Machine-learning estimates, not calculations

formula, functional, remark, work of separation [J/m²]
cubic HoTl(110) with a cubic Nb3Sn(110) overlayer, estimated r2SCAN+rVV10, -, 3.2
Fm-3m YP(100) on Fm-3m CaF2(111), estimated r2SCAN+rVV10, this method failed a lab check: work of separation, 0.5
cubic ZrRh3(110) with a monoclinic MoTe2(001) overlayer, estimated r2SCAN+rVV10, -, 1.9
rhombohedral HgIn(10-14) with a cubic HoTe(100) overlayer, estimated r2SCAN+rVV10, -, 1.1
P42/mmc PtS(110) on Pnma CaH2(001), estimated r2SCAN+rVV10, -, 2.4
orthorhombic Ca2Sn(100) with a cubic Pt(111) overlayer, estimated r2SCAN+rVV10, this method failed a lab check: work of separation, 2.6
hexagonal WB2(0001) with a cubic ErMg(111) overlayer, estimated r2SCAN+rVV10, -, 4.3
cubic Cs2PtCl6(111) with a monoclinic CoGe(100) overlayer, estimated r2SCAN+rVV10, this method failed a lab check: work of separation, 0.4
rhombohedral RbNdS2(0001) with an orthorhombic YGe(001) overlayer, estimated r2SCAN+rVV10, this method failed a lab check: work of separation, 0.2
cubic LaCd(111) with a cubic RuAl(111) overlayer, estimated r2SCAN+rVV10, -, 3.8
cubic HfW2(100) with a cubic PdGa(100) overlayer, estimated r2SCAN+rVV10, -, 3.7
hexagonal Mo2GaC(0001) with a cubic ZrMo2(110) overlayer, estimated r2SCAN+rVV10, -, 5
cubic Al(100) with a hexagonal ZrB2(11-20) overlayer, estimated r2SCAN+rVV10, -, 3.3
Pm-3m NdCd(100) on R-3m B6As(10-11), estimated r2SCAN+rVV10, this method failed a lab check: work of separation, 3.3
Zr(0001) on La-ended La2SiO5(010) (X1 oxyorthosilicate structure), estimated r2SCAN+rVV10, this method failed a lab check: a work of adhesion's change between two substrates, 1.9
cubic Y2Ti2O7(110) with a hexagonal AuSn(10-11) overlayer, estimated r2SCAN+rVV10, this method failed a lab check: work of separation, 0.7